Estimates, from a fitted model

Columns: ML-estimated band gap [eV]; ML-estimated formation enthalpy [eV/atom]; ML-estimated characteristic Debye temperature [K]
RbBi2S4 1.3 -0.60 170
sodium potassium silver antimonide (Na1.8K0.2AgSb) 1.0 -0.37 200
W2K4Br10O 1.3 -1.41 140
Sn0.7H8Pt0.3N2Cl6 2.8 -0.72 230
Sn0.6Ge3.4Te3Se 0.62 -0.24 200
zirconium hafnium chloride (Zr0.2Hf0.8Cl4) 4.7 -2.05 160
K3Tl3Se20Sn7 1.6 -0.55 150
NbCu3S2.4Se1.6 [P-43m] 2.3 -0.66 270